Machine-learning estimates, not calculations

ML-HSE06 gives Co on the C site paired with a C vacancy [+3] in 4H-SiC an energy barrier for diffusion (excluding formation) of 5.35 eV.
ML-predicted r2SCAN gives Na_int in the +1 charge state in monoclinic ZrO2 a hopping barrier for long-range diffusion of 2.34 eV.